Estimated by a model fitted to DFT

[ML-HSE06 hybrid DFT] zinc-blende GaAs in F-43m, Lu_Ga–Ag_Ga: E_bind for neutral pair from neutral constituents (positive = bound) = 0.09 eV
[surrogate r2SCAN meta-GGA] 3C-SiC, Zr hopping between interstitial positions, net charge 0: migration barrier = 1.62 eV